Surrogate-model predictions

Formula & Functional & Remark & Work of separation W$_{sep}$ [J m-2] \\
\hline
P-4m2 AlInP2(100) [zincblende (110)] on Pnma SrHfO3(001) & ML-predicted r2SCAN+rVV10 & - & 1.94 \\
CoGe(100) [C2/m] deposited on SrCaSi(100) [Pnma] & ML-predicted r2SCAN+rVV10 & this method failed a lab check: work of separation & 1.65 \\
Ta(100) [Im$\bar{3}$m] deposited on Bi$_2$MgO$_6$(100) [P4$_2$/mnm] & ML-predicted r2SCAN+rVV10 & this method failed a lab check: work of separation & 6.18 \\
ScAl$_3$(110) [Pm$\bar{3}$m] deposited on CuAlTe$_2$(110) [I$\bar{4}$2d] & ML-predicted r2SCAN+rVV10 & this method failed a lab check: work of separation & 1.48 \\
Sc$_2$C(0001) [P$\bar{3}$m1] deposited on AlAsO$_4$(0001) [P3$_1$21] & ML-predicted r2SCAN+rVV10 & this method failed a lab check: work of separation & 4.27 \\
V(111) [Im$\bar{3}$m] deposited on BaF$_2$(111) [Fm$\bar{3}$m] & ML-predicted r2SCAN+rVV10 & this method failed a lab check: work of separation & 1.39 \\
Fm-3m Co2MnAl(111) on P3121 BiPO4(0001) & ML-predicted r2SCAN+rVV10 & this method failed a lab check: work of separation & 2.05 \\
K(110)/TiAl-ended Ti$_3$AlN(111) & ML-predicted r2SCAN+rVV10 & this method has passed no lab check, and failed one on pairs that react & 1.02 \\
SnO$_2$(110) [P4$_2$/mnm] deposited on Pb$_3$O$_4$(100) [Pbam] & ML-predicted r2SCAN+rVV10 & - & 0.98 \\
CsPbBr$_3$(100) [Pm$\bar{3}$m] deposited on Sr$_3$Sn$_2$O$_7$(100) [Cmcm] & ML-predicted r2SCAN+rVV10 & - & 0.87 \\
TaB(010) [Cmcm] deposited on SrPd$_2$(111) [Fd$\bar{3}$m] & ML-predicted r2SCAN+rVV10 & - & 2.68 \\
MgPd(100) [Pm$\bar{3}$m] deposited on HfO$_2$(001) [P4$_2$/nmc] & ML-predicted r2SCAN+rVV10 & this method failed a lab check: work of separation & 1.42 \\
Pd$_3$Sn(111) [Pm$\bar{3}$m] deposited on SiTe$_2$(0001) [P$\bar{3}$m1] & ML-predicted r2SCAN+rVV10 & - & 1.31 \\
Pd(111)/TiB(210) & ML-predicted r2SCAN+rVV10 & this method has passed no lab check, and failed one on pairs that react & 4.84 \\
I4/mcm Hf2Ge(101) on P63mc AlN(10-10) & ML-predicted r2SCAN+rVV10 & this method failed a lab check: work of separation & 2.09 \\
Pt$_5$Se$_4$(001) [P2$_1$/c] deposited on HfTe$_5$(021) [Cmcm] & ML-predicted r2SCAN+rVV10 & - & 0.48 \\
Fm-3m Pd(111) on Fd-3m ZnAl2S4(110) & ML-predicted r2SCAN+rVV10 & this method failed a lab check: work of separation & 1.56 \\
Ru(0001)/brookite-type TiO$_2$(110) & ML-predicted r2SCAN+rVV10 & this method failed a lab check: a work of adhesion's change between two substrates & 1.43 \\
Cr(110) [Im$\bar{3}$m] deposited on CaI$_2$(0001) [P$\bar{3}$m1] & ML-predicted r2SCAN+rVV10 & this method failed a lab check: work of separation & 0.26 \\
TiAl(001) [P4/mmm] deposited on BaHCl(001) [P4/nmm] & ML-predicted r2SCAN+rVV10 & this method failed a lab check: work of separation & 0.71 \\
I4/mcm Zr2Ni(211) on Fm-3m SrF2(111) & ML-predicted r2SCAN+rVV10 & this method failed a lab check: work of separation & 1.04 \\
P-3m1 Ta2C(10-10) on P6222 NbSi2(10-10) & ML-predicted r2SCAN+rVV10 & - & 4.84 \\
NbGa$_3$(001) [I4/mmm] deposited on RbTbSe$_2$(10$\bar{1}$4) [R$\bar{3}$m] & ML-predicted r2SCAN+rVV10 & this method failed a lab check: work of separation & 0.78 \\
Re(0001) [P6$_3$/mmc] deposited on NiB(111) [Cmcm] & ML-predicted r2SCAN+rVV10 & - & 5.02 \\
Cu(111)/LaGaO$_3$(010) & ML-predicted r2SCAN+rVV10 & this method failed a lab check: a work of adhesion's change between two substrates & 1.96 \\
Nb$_3$Te(110) [Pm$\bar{3}$n] deposited on MgSc$_2$S$_4$(110) [Fd$\bar{3}$m] & ML-predicted r2SCAN+rVV10 & this method failed a lab check: work of separation & 2.23 \\
CuAu(101)/TiO2-ended SrTiO$_3$(001) & ML-predicted r2SCAN+rVV10 & this method failed a lab check: a work of adhesion's change between two substrates & 1.09 \\
CuInTe$_2$(110) [I$\bar{4}$2d] deposited on Cs$_2$SnCl$_6$(110) [Fm$\bar{3}$m] & ML-predicted r2SCAN+rVV10 & - & 0.16 \\
ScNbO$_4$(010) [P2/c] deposited on BaAgSb(10$\bar{1}$0) [P6$_3$/mmc] & ML-predicted r2SCAN+rVV10 & - & 0.63 \\
PtSi(100) [Pnma] deposited on AlN(0001)A [P6$_3$mc] & ML-predicted r2SCAN+rVV10 & this method failed a lab check: work of separation & 4.03 \\
Ga$_2$O$_3$(01$\bar{1}$2) [R$\bar{3}$c] deposited on MgF$_2$(110) [P4$_2$/mnm] & ML-predicted r2SCAN+rVV10 & - & 0.87 \\
Hf$_5$Si$_3$(0001) [P6$_3$/mcm] deposited on Bi$_2$Te$_3$(0001) [R$\bar{3}$m] & ML-predicted r2SCAN+rVV10 & this method failed a lab check: work of separation & 2.27 \\